# Estimates from a network trained on simulations

Formula & Symmetry & Case & Theory & Result \\
\hline
Hf$_{3}$AlB$_{4}$ & Pm, #6 & - & ML-r²SCAN & unscreened plasma frequency 3.98 eV \\
Ta & Im$\bar{3}$m, #229 & Ga at infinite dilution & ML-r²SCAN & E$_{sol}$ relative to the pure solute element -0.40 eV \\